Machine-learning estimates, not calculations

baddeleyite-type HfO2, extra Cr atom between lattice sites directly beside one Ca atom in place of a host Hf atom
functional: ML-estimated HSE06
pair binding energy at total charge +1: 2.05 eV